Machine-learning estimates for possibly hypothetical materials (not simulated directly):

We ran ML-r2SCAN+rVV10 on WAs4O13 in P-1 and found that its electron effective mass m* is 0.90 mₑ.